Learned estimates of DFT results for possibly hypothetical materials (not first-principles results):

Calculations on Ru on Hf's site in Hf3O3N2 [Cm] (in the growth that favours it most) with ML-r2SCAN with HSE06 band edges (remark: further charges may be stable) yield an E_form (E_F at midgap) of 3.56 eV.